| Compound | Theory | Remark | Separation work [J/m2] |
|---|---|---|---|
| Pmc21 AlGaN2(010) [wurtzite (10-10)] on F-43m SiC(110) | ML-r2SCAN+rVV10 | this method failed a lab check | 2.9 |